- Sr3P4(010) covered by Gd2Sn2O7(110): ML-r2SCAN+rVV10 (remark: this method failed a lab check) work of separation 1.09 J/m²
- Rh2CuBi6 (Cm, #8): ML-r2SCAN predicted band gap 0.00 eV
- BaRh4B4(111) surface (P4_2/n, #86): ML-r2SCAN adsorption energy of S by r2SCAN -2.26 eV
- Ti4Ge7TcF32 (Pm, #6): ML-HSE06 predicted band gap 2.96 eV
- amorphous Si34Ge66: ML-r2SCAN+rVV10 (remark: a learned potential made the glass) density 4.73 g/cm³
- Be15CrO16 (Cm, #8), Be_{Cr} defect, in the growth that favours it most: ML-r2SCAN with HSE06 band edges (remark: further charges may be stable) formation energy with Fermi level in mid gap 0.59 eV
- Co(0001) on V2O5(001) (shcherbinaite structure): ML-r2SCAN+rVV10 with HSE06 band edges electron barrier 0.46 eV
- ScAlB3 (Cmcm, #63): ML-r2SCAN shear modulus 161 GPa
- amorphous Al22.5Zn14.1Na10.3O53.1: ML-r2SCAN (remark: a learned potential made the glass) static dielectric constant 8.7
- tungsten sulfoselenide (P-6m2, #187), H_{i} defect: ML-HSE06 (remark: further charges may be stable) transition level above valence band (+1/0) 1.12 eV
- Sc3Mg2Al (P4/mmm, #123): ML-r2SCAN mean linear thermal expansion at 300 K 12.5 ppm/K
- stack of two TaSe2I2 monolayers: ML-r2SCAN+rVV10 (remark: this method failed a lab check) work of separation 0.233 J/m²
- As2Se3 (P-3m1), Pb on Se's site, in the growth that favours it most: ML-r2SCAN+rVV10 with HSE06 band edges (remark: further charges may be stable) formation energy with Fermi level in mid gap 1.64 eV
- AgCd2GaS4(010) on top of Ag3PSe4(010): ML-r2SCAN+rVV10 with HSE06 band edges valence offset (film less substrate) -0.52 eV
- Pd(111)/monolayer SnS contact: ML-r2SCAN+rVV10 with HSE06 band edges (remark: this method failed a lab check) electron barrier 0.94 eV
- La3Al2Ge2(001) surface (Immm, #71): ML-r2SCAN work function 2.19 eV
- SiNH (Pca2_1, #29): ML-r2SCAN bulk modulus 44.6 GPa
- Zn10Co9Ge5H6 (Pmma), neutral Ge vacancy, Ge-rich: ML-r2SCAN defect formation energy 1.25 eV
- Pt3Mg on amorphous HfO2: ML-r2SCAN (remark: a learned potential made the glass) unrelaxed work of separation 2.36 J/m²
- HfO2(010) [Pbca] covered by Zr3GeO8(001): ML-r2SCAN+rVV10 (remark: this method failed a lab check) work of separation 3.61 J/m²
- amorphous AsTeSe (atomic ratio As:Te:Se = 37:52:11): ML-r2SCAN+D3 (remark: a learned potential made the glass) formation energy 0.10 eV/atom
- Ca2NiAs2 (Ibam): ML-HSE06 predicted band gap 0.00 eV
- In0.625Al0.375As0.25P0.75/InxAl1−xAs (x = 0.4375) heterostructure (substrate: InP(001)): ML-HSE06+SOC (remark: this method failed a lab check) hole barrier from the first layer into the second -0.14 eV
- lithium orthogermanate (Cmcm, #63), Ni_{Li} defect: ML-r2SCAN with HSE06 band edges (remark: further charges may be stable) transition level above valence band (+1/0) 3.78 eV